Estimates, from a fitted model

# ML-estimated volume per atom V₀ [Å³]; ML-estimated Young modulus [GPa]; ML-estimated formation enthalpy [eV per atom]; ML-estimated polycrystalline bulk modulus [gigapascals]
CsSb3O5 (P2_1/c, No. 14), 20, 37, -1.6, 25
Zr3Ni (Pm-3m), 19.9, 100, -0.28, 100
In2Si2Te7, 32, 33, -0.28, 26
LuInSn (P6_3mc, No. 186), 25, 80, -0.51, 61
Lu7Sn23Fe6, 22, 110, -0.36, 80
Gd4GaBiS9, 22, 78, -1.7, 67
V6Zn5O, 13.3, 200, -0.44, 160
Ir4Ru, 14.0, 532, -0.01, 340
Sr2CoNiN2, 17.4, 120, -0.62, 90
YbNiB5O10, 8.8, 250, -2.8, 180
Cr2Ni3Al6, 13.5, 220, -0.43, 140
Ca3LaRhO6, 13.4, 160, -2.9, 130
NaCeI4, 40, 19, -1.6, 15
RbFeAg2F6, 15.3, 43, -2.1, 48
Y0.75Mn0.25B6, 9.2, 280, -0.37, 180
Nd6Ni3Bi2Ru2O19, 12.6, 160, -2.5, 150
CaOsPtS5, 19.7, 68, -0.8, 60
Pr11In9Co4, 26, 70, -0.49, 60
Rb3CuF6, 17.7, 37, -2.5, 34
KAs2InO7, 14.7, 77, -1.7, 55
Y3Se2F4, 18.6, 110, -3.5, 79
GdTlSe2, 29, 56, -1.5, 41
TePb1.8Sr0.2O5, 14.7, 90, -1.4, 80
CeMnSb3 (Pbcm, No. 57), 25, 80, -0.67, 64
Au2S3 (Pbcn), 22, 36, 0.01, 31
SnGe2Te2Se2, 28, 33, -0.27, 30
Sr2Co7Pd8, 15.6, 140, -0.19, 130
SbH8C2O3F (P21), 10.3, 17, -0.79, 13
Co3Bi5O12 (I-43m, No. 217), 14.2, 80, -1.3, 68
Cu0.25Cd0.75BiSeO, 20, 68, -0.8, 69
FTlCu4, 14.2, 75, -0.39, 90
TiIn4Cu, 20, 100, -0.18, 77